Estimated by a model fitted to DFT

crystal & space group & system & theory & remark & result \\
\hline
α-Al$_2$O$_3$ & R-3c, #167 & interstitial nitrogen atom neighboring beryllium substituting for aluminum & ML-HSE06 & shallow levels aren't counted & transition level ε(2+/+) measured from the VBM 1.18 eV \\
MgO & - & rhenium substituting for magnesium neighboring lithium substituting for magnesium & ML-estimated HSE06 & shallow levels aren't counted & transition level ε(+/0) measured from the VBM 3.87 eV \\
zinc-blende SiGe & F-43m, #216 & interstitial hydrogen atom neighboring selenium substituting for silicon, an ordered alloy & ML-predicted HSE06 & shallow levels aren't counted & transition level ε(0/-) measured from the VBM 1.05 eV \\
beta-Si3N4 & P63/m & As on N's site next to Ti on Si's site & ML-estimated HSE06 & shallow levels aren't counted & transition level ε(2+/+) measured from the VBM 0.86 eV \\
beta-SiC & - & phosphorus substituting for silicon neighboring iodine substituting for silicon & surrogate HSE06 & shallow levels aren't counted & transition level ε(3+/2+) measured from the VBM 0.58 eV \\
InP & - & vacancy on the phosphorus sublattice neighboring tantalum substituting for indium & ML-HSE06 & shallow levels aren't counted & transition level ε(0/-) measured from the VBM 1.3 eV \\
monoclinic Ga$_2$O$_3$ & - & interstitial potassium atom neighboring lithium substituting for gallium & surrogate HSE06 & shallow levels aren't counted & transition level ε(2+/+) measured from the VBM 0.61 eV \\
wurtzite ZnO & P63mc & N on O's site next to Re on Zn's site & ML-predicted HSE06 & shallow levels aren't counted & transition level ε(2+/+) measured from the VBM 1.68 eV \\
diamond (C) & - & germanium-vacancy complex & ML-estimated HSE06 & shallow levels aren't counted & transition level ε(-/2-) measured from the VBM 3.04 eV \\
AlN & - & iron substituting for aluminum neighboring beryllium substituting for aluminum & ML-HSE06 & shallow levels aren't counted & transition level ε(-/2-) measured from the VBM 3.94 eV \\
cubic Y$_2$O$_3$ & - & zinc substituting for yttrium neighboring zinc substituting for yttrium & ML-predicted HSE06 & shallow levels aren't counted & transition level ε(+/0) measured from the VBM 0.88 eV \\
c-In$_2$O$_3$ & - & interstitial carbon atom neighboring zinc substituting for indium & surrogate HSE06 & shallow levels aren't counted & transition level ε(3+/+) measured from the VBM 2.34 eV \\
wurtzite BeO & P63mc & Br on O's site next to Zr on Be's site & ML-HSE06 & shallow levels aren't counted & transition level ε(2-/3-) measured from the VBM 9.06 eV \\
α-CaF$_2$ & - & selenium substituting for fluorine neighboring sodium substituting for calcium & estimated HSE06 & shallow levels aren't counted & transition level ε(-/2-) measured from the VBM 5.02 eV \\
monoclinic ZrO$_2$ & P2$_1$/c, #14 & interstitial vanadium atom neighboring tungsten substituting for zirconium & ML-HSE06 & shallow levels aren't counted & transition level ε(2+/+) measured from the VBM 3.24 eV \\
zircon (ZrSiO$_4$) & - & interstitial iron atom neighboring selenium substituting for oxygen & estimated HSE06 & shallow levels aren't counted & transition level ε(3+/2+) measured from the VBM 1.33 eV \\
Si & - & interstitial manganese atom neighboring phosphorus at a substitutional site & ML-estimated HSE06 & shallow levels aren't counted & transition level ε(2+/+) measured from the VBM 0.54 eV \\
InGaZnO$_4$ & P2/m, #10 & tungsten substituting for gallium neighboring phosphorus substituting for oxygen, an ordered alloy & ML-HSE06 & shallow levels aren't counted & transition level ε(4+/2+) measured from the VBM 0.92 eV \\
hexagonal BN & - & calcium substituting for boron neighboring arsenic substituting for boron & surrogate HSE06 & shallow levels aren't counted & transition level ε(+/0) measured from the VBM 3.15 eV \\
HfO2 & Pca21 & La on Hf's site next to W on Hf's site & ML-predicted HSE06 & shallow levels aren't counted & transition level ε(-/2-) measured from the VBM 4.91 eV \\
rhombohedral LaAlO$_3$ & - & tantalum substituting for aluminum neighboring magnesium substituting for aluminum & ML-predicted HSE06 & shallow levels aren't counted & transition level ε(0/-) measured from the VBM 5.01 eV \\
rutile TiO$_2$ & P4$_2$/mnm, #136 & scandium substituting for titanium neighboring chlorine substituting for oxygen & ML-HSE06 & shallow levels aren't counted & transition level ε(4+/2+) measured from the VBM 0.4 eV \\
hexagonal La$_2$O$_3$ & - & tantalum substituting for lanthanum neighboring arsenic substituting for oxygen & estimated HSE06 & shallow levels aren't counted & transition level ε(-/3-) measured from the VBM 5.13 eV \\
GaN & - & manganese substituting for gallium neighboring barium substituting for gallium & ML-predicted HSE06 & shallow levels aren't counted & transition level ε(+/0) measured from the VBM 0.89 eV \\